Properties predicted by machine learning for materials that may not exist (not calculations):

When Zn in W at 800 K is calculated with ML-r²SCAN, the grain boundary segregation free energy is -0.89 eV. We ran ML-r²SCAN on La-doped Ni at 700 K and found that its grain boundary segregation free energy is -2.20 eV. When Tc-doped Ni at 400 K is calculated with ML-r²SCAN, the grain boundary segregation free energy is -0.23 eV. We ran ML-r²SCAN on Sr-doped Ru at 850 K and found that its grain boundary segregation free energy is -1.64 eV. We ran ML-r²SCAN on W-doped Pd at 700 K and found that its grain boundary segregation free energy is -0.15 eV. We ran ML-r²SCAN on Rh-doped hcp-Co at 700 K and found that its grain boundary segregation free energy is -0.18 eV. When Rh in Cu at 750 K is calculated with ML-r²SCAN, the grain boundary segregation free energy is -0.13 eV. When N-doped Ru at 600 K is calculated with ML-r²SCAN, the grain boundary segregation free energy is -1.14 eV. When B-doped W at 400 K is calculated with ML-r²SCAN, the grain boundary segregation free energy is -3.41 eV. We ran ML-r²SCAN on W-doped Al at 550 K and found that its grain boundary segregation free energy is -0.36 eV. We ran ML-r²SCAN on Tl-doped Ta at 600 K and found that its grain boundary segregation free energy is -0.53 eV. We ran ML-r²SCAN on Li in Al at 450 K and found that its grain boundary segregation free energy is -0.23 eV. We ran ML-r²SCAN on Ni-doped Rh at 900 K and found that its grain boundary segregation free energy is -0.21 eV. When Ga-doped Pd at 550 K is calculated with ML-r²SCAN, the grain boundary segregation free energy is -0.26 eV. We ran ML-r²SCAN on W-doped Ta at 450 K and found that its grain boundary segregation free energy is -0.16 eV. We ran ML-r²SCAN on Sc-doped W at 500 K and found that its grain boundary segregation free energy is -0.77 eV.